ML-r²SCAN+rVV10 predicts that TlIn7P8 in F-43m has a formation energy per atom of -0.29 eV atom⁻¹.